Values estimated by a neural network for possibly hypothetical materials:

With ML-r²SCAN+rVV10, we obtain for Rb3BiSe3 (P213) an effective mass of electrons of 3.7 mₑ.

With ML-r2SCAN, we obtain for CrRb3H6 (R-3, No. 148) an effective mass of electrons of 1.17 mₑ.

With ML-r2SCAN, we obtain for Bi3KO4I2 (P1, No. 1) an effective mass of electrons of 0.58 mₑ.

Calculations on ordered CuIn0.5Ga0.5Te2 (I-4, No. 82) with ML-r²SCAN+rVV10 yield an effective mass of electrons of 0.092 mₑ.

With ML-r²SCAN+rVV10, we obtain for BaRaMgSbAs (Cmc21) an effective mass of electrons of 0.35 mₑ.

Calculations on K2PdICl3 (Amm2) with ML-r²SCAN+rVV10 yield an effective mass of electrons of 0.77 mₑ.

With ML-r2SCAN, we obtain for Rh2CoSe4 (Fd-3m, No. 227) an effective mass of electrons of 0.73 mₑ.

With ML-r2SCAN, we obtain for Ag4SiS4 (Cm) an effective mass of electrons of 0.251 mₑ.

Calculations on LiNa2PO4 (Cmc21, No. 36) with ML-r2SCAN yield an effective mass of electrons of 0.53 mₑ.

With ML-r2SCAN, we obtain for Y3Ti2Zn3O8F7 (R3m) an effective mass of electrons of 4.0 mₑ.

With ML-r²SCAN+rVV10, we obtain for AlPNCl5 (P-6c2, No. 188) an effective mass of electrons of 3.7 mₑ.

With ML-r2SCAN, we obtain for SrGe2O2Cl2 (Pbcn, No. 60) an effective mass of electrons of 0.90 mₑ.